Estimates from a network trained on simulations (not calculations).

ML-HSE06 + SOC gives the InGaP (In content 81.25%)/ZnCdSe (Zn content 56.25%) heterojunction on InP(001) (remark: this method failed a lab check) a hole barrier from the first layer into the second of 0.41 eV.

ML-r2SCAN predicts that the Be/InAs(110) metal-semiconductor junction has an interface energy of 1.63 J/m².